compound & theory & remark & metal gate effective work function [eV] \\
\hline
largely disordered Cr3V on amorphous HfSiO4 & ML-r²SCAN & a learned potential made the glass; this method failed a lab check & 4.14 \\
film of RhTi on a-Al$_{2}$O$_{3}$, with 2 interfacial O atoms per nm² & ML-r²SCAN & a learned potential made the glass; this method failed a lab check & 4.17 \\
film of TiZn on a-ZrO$_{2}$ & ML-r²SCAN & a learned potential made the glass; this method failed a lab check & 3.85 \\
Hf3Sr on amorphous HfO2 with 7 O/nm² between them & ML-r²SCAN & a learned potential made the glass; this method failed a lab check & 3.26 \\